All results below come from a machine-learned surrogate that estimates what the named method would give; none is a calculation or measurement. Some random noise has been added.

Checked the ML-r2SCAN work of separation (relaxed, with the impurity staying on whichever surface gives the lower energy) for the Pb(001)/MnP-type NiSi(111) stack with 7.9e14 atoms/cm² of B between the layers (remark: not checked against measurements) and got about 0.7 J/m².
Evaluating the relaxed work of separation (impurity left on the energetically preferred surface) for Pd(001) deposited over C at 12.3 atoms per nm² on rutile-type RuO2(101) (remark: this method has passed no lab check, and failed one on pairs that react) with ML-r2SCAN+rVV10 gives 2.0 J/m².
Estimated binding energy (drop in energy from two distant neutral defects to one neutral pair) for vanadium substituting for Mg as a nearest neighbour of Ti on the Mg sublattice in MgO (ML-HSE06): 2.95 eV.
We consider Bi on a host lattice site at the Si(110) face beneath a layer of ErSi (remark: an idealized interface), for which the ML-r2SCAN bulk-to-interface transfer energy (dopant energy at the best interface site minus that in the semiconductor) is -0.7 eV.
Question: For Na at a site normally held by Si with the Sb_Ge substitutional defect as its nearest neighbour in SiGe, what is the binding energy (separated minus paired, all defects neutral) in ML-HSE06? Answer: 1.7 eV.
For Mn on the Hf sublattice next to Ta at a site normally held by Zr in HfZrO4 (remark: all defects neutral), the defect-defect binding energy expected from ML-HSE06 is about 3.7 eV.
For reference, the ML-r2SCAN segregation energy (minimum dopant energy over interface sites minus its energy within the semiconductor) for the P_Si substitutional defect placed at the TiNi2Ga (relaxed from COD 1522461)-on-Si(111) interface (remark: an idealized interface) is -0.4 eV.
The short answer is that the ML-HSE06 association energy (energy released on pairing, with all species neutral) for AlAs (F-43m) containing the Au interstitial and the Mo_Al substitutional defect as nearest neighbours is 0.95 eV.
If ML-HSE06 is used for the 1NN complex of the Se-on-Si substitution with the Mn interstitial in silicon, the resulting pairing energy (isolated neutral defects minus neutral pair, positive if bound) is about 0.7 eV.
